Q: What does ML-r²SCAN give for triclinic barium strontium zinc oxide (BaSr₂ZnO₄) (P1)?
A: The hydrostatic bulk modulus is 81 GPa.

Task: estimate the ML-r²SCAN result for triclinic Er₂O₂CN₂ (P1).
Answer: hydrostatic bulk modulus 131 GPa

Task: estimate the ML-r2SCAN+rVV10 result for Mg3Al8Pb9O13 (Cm).
Answer: hydrostatic bulk modulus 58 GPa

Q: What does ML-r²SCAN give for trigonal hafnium zirconium tin antimonide (Hf₄Zr₄Sn₅Sb) (P3̄1m)?
A: The hydrostatic bulk modulus is 114 GPa.

Task: estimate the ML-r²SCAN result for Y2Ru3TlGa4 (P-4m2).
Answer: hydrostatic bulk modulus 116 GPa

Q: What does ML-r2SCAN+rVV10 give for C5H4NiN3O (Pnma)?
A: The hydrostatic bulk modulus is 20 GPa.

Q: What does ML-r2SCAN+rVV10 give for Zn2Sc2S5 (R3m)?
A: The hydrostatic bulk modulus is 76 GPa.

Task: estimate the ML-r²SCAN result for rhombohedral Ca-V-Fe-Sn compound CaV₆Fe₆Sn₇ (R3m).
Answer: hydrostatic bulk modulus 85 GPa

Q: What does ML-r2SCAN+U give for trigonal MnScSbO₆ (P3̄1c)?
A: The hydrostatic bulk modulus is 176 GPa.

Task: estimate the ML-r²SCAN result for triclinic Al₂NdPSe₃O₄ (P1̄).
Answer: hydrostatic bulk modulus 50 GPa

Q: What does ML-r²SCAN give for Cs4P2Se6·4H2O (Pnnm)?
A: The hydrostatic bulk modulus is 16 GPa.

Q: What does ML-r2SCAN+rVV10 give for monoclinic SbPSeS₂ (Pm)?
A: The hydrostatic bulk modulus is 17 GPa.

Task: estimate the ML-r²SCAN result for tetragonal Sr₃GeO₅ (I4/mcm).
Answer: hydrostatic bulk modulus 86 GPa

Q: What does ML-r²SCAN give for tetragonal Nb-Mn-Mo compound NbMn₅Mo₄ (P4/mmm)?
A: The hydrostatic bulk modulus is 160 GPa.

Q: What does ML-r²SCAN give for tetragonal Y-Zn-Cu-Pd compound Y₂Zn₃Cu₄Pd₆ (P4mm)?
A: The hydrostatic bulk modulus is 128 GPa.

Q: What does ML-r²SCAN give for monoclinic Au₂₈Pd₄Ag₂₄MnTi₇ (P2/m)?
A: The hydrostatic bulk modulus is 133 GPa.

Task: estimate the ML-r²SCAN result for Sc2Cr3Co (C2221).
Answer: hydrostatic bulk modulus 88 GPa

Task: estimate the ML-r²SCAN result for tetragonal Ti-Ni-Ga compound TiNi₅Ga₂ (I4/mmm).
Answer: hydrostatic bulk modulus 193 GPa

Task: estimate the ML-r2SCAN+rVV10 result for Rb2U6In3Ga7Te13 (C2/m).
Answer: hydrostatic bulk modulus 31 GPa

Q: What does ML-r2SCAN+rVV10 give for monoclinic Pr₂C₂S (C2/m)?
A: The hydrostatic bulk modulus is 83 GPa.

Task: estimate the ML-r²SCAN result for Ca3Ir2Si4 (C2/m).
Answer: hydrostatic bulk modulus 84 GPa

Q: What does ML-r²SCAN give for monoclinic La-Ag-Zn compound La₄Ag₃Zn (C2/c)?
A: The hydrostatic bulk modulus is 49 GPa.

Q: What does ML-r²SCAN give for Sc(TeO3)F (Pnna)?
A: The hydrostatic bulk modulus is 54 GPa.

Q: What does ML-r2SCAN+rVV10 give for AlCrS3 (Cmc21)?
A: The hydrostatic bulk modulus is 41 GPa.